Estimated by a model fitted to DFT

We ran ML-r2SCAN+rVV10 on a body-centered cubic Na(100)/cuprite Cu2O(110) stack (remark: this method failed a lab check: work of separation) and found that its work of separation is 1.38 J/m².
We ran ML-r2SCAN+rVV10 on a trigonal Ti6O(0001)/cubic Xe(110) stack (remark: this method failed a lab check: work of separation) and found that its work of separation is 0.28 J/m².
When a hexagonal NbSi2(0001)/cubic ZrIr3(100) stack is calculated with ML-r2SCAN+rVV10, the work of separation is 5.42 J/m².
We ran ML-r2SCAN+rVV10 on an orthorhombic TiGe2(111)/cubic NaCl(100) stack (remark: this method failed a lab check: work of separation) and found that its work of separation is 0.27 J/m².
We ran ML-r2SCAN+rVV10 on a CsCl-type ErMg(100)/tetragonal Ba2ZnN2(001) stack (remark: this method failed a lab check: work of separation) and found that its work of separation is 1.7 J/m².
When the 4H-structured SiC(11−20)–Ru(0001) interface is calculated with ML-r2SCAN+rVV10 (remark: this method failed its lab check), the work of separation is 4.11 J/m².
When P6/mmm HfB2(10-11) on P42/mnm RuO2(100) is calculated with ML-r2SCAN+rVV10, the work of separation is 3.9 J/m².
When a monoclinic Cu2GeS3(010)/trigonal Mg3Nb6O11(11-20) stack is calculated with ML-r2SCAN+rVV10, the work of separation is 1.51 J/m².